Estimates for ideal, clean interfaces

surrogate r2SCAN+rVV10 predicts that Fm-3m LaN(100) on I4/mmm Sr3Ti2O7(001) has an ideal work of separation of 1.82 J/m². surrogate r2SCAN+rVV10 predicts that the CoAl(110)/SrMoO4(001) interface (remark: this method failed a lab check: a work of adhesion's change between two substrates) has an ideal work of separation of 0.76 J/m². surrogate r2SCAN+rVV10 predicts that a film of ScPt(110) on WSe2(0001) (remark: this method failed a lab check: work of separation) has an ideal work of separation of 0.76 J/m². surrogate r2SCAN+rVV10 gives the Ce(111)/MoN(10−11) interface (remark: this method has passed no lab check, and failed one on pairs that react) an ideal work of separation of 3.45 J/m². surrogate r2SCAN+rVV10 gives Fm-3m Ni(111) on R-3c AlF3(10-11) (remark: this method failed a lab check: work of separation) an ideal work of separation of 0.69 J/m². surrogate r2SCAN+rVV10 gives a film of TmMg(110) on NiB(111) an ideal work of separation of 3.43 J/m². surrogate r2SCAN+rVV10 predicts that a film of Ir3Ge7(100) on Pd(100) has an ideal work of separation of 3.72 J/m². surrogate r2SCAN+rVV10 gives a film of Pt2Si(112) on Ga2Se3(010) (remark: this method failed a lab check: work of separation) an ideal work of separation of 1.28 J/m². surrogate r2SCAN+rVV10 gives a film of HgPo(100) on GeS(100) (remark: this method failed a lab check: work of separation) an ideal work of separation of 0.42 J/m². surrogate r2SCAN+rVV10 gives P-3m1 PdTe2(0001) on P63/mmc Zr(10-10) an ideal work of separation of 2.94 J/m². surrogate r2SCAN+rVV10 predicts that a film of NdTe(100) on BP(110) (remark: this method failed a lab check: work of separation) has an ideal work of separation of 1.34 J/m². surrogate r2SCAN+rVV10 gives a film of CaAg(001) on SrHfO3(001) (remark: this method failed a lab check: work of separation) an ideal work of separation of 1.39 J/m². surrogate r2SCAN+rVV10 predicts that a film of Li(110) on BaMg2Sb2(0001) (remark: this method failed a lab check: work of separation) has an ideal work of separation of 0.96 J/m². surrogate r2SCAN+rVV10 predicts that a film of FeAl3Si2(001) on Cu2HgSiTe4(001) (remark: this method failed a lab check: work of separation) has an ideal work of separation of 1.54 J/m². surrogate r2SCAN+rVV10 gives a film of MoP(10-11) on SrGa4(101) an ideal work of separation of 2.82 J/m². surrogate r2SCAN+rVV10 predicts that a film of CuAl(11-2) on Pt2Ge3(100) has an ideal work of separation of 3.12 J/m². surrogate r2SCAN+rVV10 gives F-43m BeTe(111)A on Fm-3m Mg2Sn(111) an ideal work of separation of 0.78 J/m². surrogate r2SCAN+rVV10 predicts that Fm-3m Ag(110) on P21/m TiS3(001) (remark: this method failed a lab check: work of separation) has an ideal work of separation of 0.87 J/m². surrogate r2SCAN+rVV10 predicts that a film of ZnV2O6(10-1) on TiO2(101) (P42/mnm) has an ideal work of separation of 0.74 J/m². surrogate r2SCAN+rVV10 gives a film of hexagonal NbN(10-10) on Y3Ge5(001) an ideal work of separation of 1.45 J/m². surrogate r2SCAN+rVV10 predicts that a film of CuSe2(001) on Fe(100) has an ideal work of separation of 2.51 J/m². surrogate r2SCAN+rVV10 gives R-3c Ga2O3(0001) on Pnma ScAlO3(110) an ideal work of separation of 2.13 J/m². surrogate r2SCAN+rVV10 predicts that Pm-3m Pd3Sn(100) on P4/mmm MnAl(001) has an ideal work of separation of 4.81 J/m². surrogate r2SCAN+rVV10 gives P63/mmc V2AlC(0001) on Pm-3m RbGeI3(110) (remark: this method failed a lab check: work of separation) an ideal work of separation of 1.94 J/m².